Estimated by a model fitted to DFT

estimated r2SCAN+rVV10 run on zinc fluoride (110) (rutile type)/lead(111) interface (remark: this method failed a lab check: a work of adhesion's change between two substrates) finished: W_sep = 0.43 J m⁻²
estimated r2SCAN+rVV10 run on Pm-3m VTc(111) on P42/mnm TaO2(100) finished: W_sep = 2.62 J m⁻²
estimated r2SCAN+rVV10 run on P-6m2 ZrTe(10-11) on Fm-3m PrH2(111) finished: W_sep = 1.59 J m⁻²
estimated r2SCAN+rVV10 run on niobium(111) [Im-3m]/YPt2(111) [Fd-3m] junction finished: W_sep = 3.82 J m⁻²
estimated r2SCAN+rVV10 run on nickel monoaluminide (110) [Pm-3m]/Cr5B3(112) [I4/mcm] junction finished: W_sep = 4.25 J m⁻²
estimated r2SCAN+rVV10 run on gallium oxide (0001) [R-3c]/rubidium iodate (11-20) [R3m] junction finished: W_sep = 0.81 J m⁻²
estimated r2SCAN+rVV10 run on Pm-3n Nb3Sn(110) on P63/mmc TaS2(0001) finished: W_sep = 2.69 J m⁻²
estimated r2SCAN+rVV10 run on titanium monoboride (001) [Pnma]/silver gallium telluride (110) [I-42d] junction (remark: this method failed a lab check: work of separation) finished: W_sep = 2.22 J m⁻²
estimated r2SCAN+rVV10 run on lead(II) oxide (001) (litharge type)/iridium(111) interface (remark: this method failed a lab check: a work of adhesion's change between two substrates) finished: W_sep = 1.17 J m⁻²
estimated r2SCAN+rVV10 run on copper(100) [Fm-3m]/thallium indium disulfide (10-10) [P6_3/mmc] junction (remark: this method failed a lab check: work of separation) finished: W_sep = 1.25 J m⁻²
estimated r2SCAN+rVV10 run on Ti3Se4(10-10) [P6_3/m]/ScNiBi(110) [F-43m] junction (remark: this method failed a lab check: work of separation) finished: W_sep = 1.2 J m⁻²
estimated r2SCAN+rVV10 run on molybdenum phosphide (10-11) [P-6m2]/selenium dioxide (100) [P4_2/mbc] junction (remark: this method failed a lab check: work of separation) finished: W_sep = 1.27 J m⁻²
estimated r2SCAN+rVV10 run on nickel disilicide (111) [Fm-3m]/bismuth oxychloride (001) [P4/nmm] junction (remark: this method failed a lab check: work of separation) finished: W_sep = 0.29 J m⁻²
estimated r2SCAN+rVV10 run on niobium nitride (100) [Fm-3m]/gallium(001) [Cmce] junction finished: W_sep = 1.47 J m⁻²
estimated r2SCAN+rVV10 run on zirconium monosilicide (111) (FeB type)/titanium(0001) interface (remark: this method has passed no lab check, and failed one on pairs that react) finished: W_sep = 3.98 J m⁻²
estimated r2SCAN+rVV10 run on Pm-3m SrHg(100) on Fm-3m LaSb(100) finished: W_sep = 0.98 J m⁻²
estimated r2SCAN+rVV10 run on YbHg(100) [Pm-3m]/Ti2GaC(0001) [P6_3/mmc] junction finished: W_sep = 3.05 J m⁻²
estimated r2SCAN+rVV10 run on MgAu(111) [Pm-3m]/VIr3(111) [Pm-3m] junction finished: W_sep = 2.94 J m⁻²
estimated r2SCAN+rVV10 run on yttrium disilicide (11-20) [P6/mmm]/Ru5Si3(010) [Pbam] junction finished: W_sep = 3.37 J m⁻²
estimated r2SCAN+rVV10 run on IrGe(101) [Pnma]/lanthanum fluoride selenide (0001) [P6_3/mmc] junction (remark: this method failed a lab check: work of separation) finished: W_sep = 0.94 J m⁻²
estimated r2SCAN+rVV10 run on magnesium(0001) [P6_3/mmc]/neodymium antimonide (100) [Fm-3m] junction finished: W_sep = 0.88 J m⁻²
estimated r2SCAN+rVV10 run on Immm CsO(011) on R-3m RbHoSe2(10-11) finished: W_sep = 0.42 J m⁻²
estimated r2SCAN+rVV10 run on Ag(001) on Al2SiO5(001) (andalusite structure) (remark: this method failed a lab check: a work of adhesion's change between two substrates) finished: W_sep = 0.68 J m⁻²
estimated r2SCAN+rVV10 run on V3Ge(111) [Pm-3n]/CsCuO(110) [Cmcm] junction (remark: this method failed a lab check: work of separation) finished: W_sep = 0.62 J m⁻²